Rough figures, taken from calculations and perturbed at random

{"formula": "ordered Hf₀.₅Zr₀.₅O₂", "sg": "Pc", "case": "F substituting for O neighboring Al substituting for Zr (F_O–Al_Zr), modeled as an ordered alloy", "xc": "approximate DFT-HSE06", "(−2/−1) level relative to the valence band maximum [eV]": 4.9}
{"formula": "α-Al2O3", "sg": "R-3c", "case": "Ca on Al's site next to a vacancy of Al", "xc": "approximate DFT-HSE06", "remark": "Ca_Al–v_Al(0) can rearrange into a lower defect; Ca_Al–v_Al(-1) can rearrange into a lower defect; Ca_Al–v_Al can rearrange into a lower defect", "(−1/0) level relative to the valence band maximum [eV]": 2.07}
{"formula": "monoclinic ZrO₂", "case": "Si substituting for Zr neighboring Mg substituting for Zr (Si_Zr–Mg_Zr)", "xc": "approximate DFT-HSE06", "remark": "the host may rearrange around Mg_Zr–Si_Zr(+1); a lower state of Mg_Zr–Si_Zr(+1) may be missing; the host may rearrange around Mg_Zr–Si_Zr(0)", "(0/+1) level relative to the valence band maximum [eV]": 0.92}
{"formula": "monoclinic Ga₂O₃", "case": "Zn substituting for Ga neighboring N substituting for O (Zn_Ga–N_O)", "xc": "approximate DFT-HSE06", "remark": "N_O–Zn_Ga(+6) is lower with its parts further apart; N_O–Zn_Ga(+6) may not be converged; the host may rearrange around N_O–Zn_Ga(+4)", "(+4/+6) level relative to the valence band maximum [eV]": -0.19}
{"formula": "Si", "case": "F interstitial defect neighboring substitutional Sn (Fᵢ–Sn_Si)", "xc": "approximate DFT-HSE06", "(−1/+1) level relative to the valence band maximum [eV]": 0.73}
{"formula": "monoclinic HfO2", "sg": "P21/c", "case": "Lu on Hf's site next to interstitial Cu", "xc": "approximate DFT-HSE06", "(+1/+2) level relative to the valence band maximum [eV]": 0.99}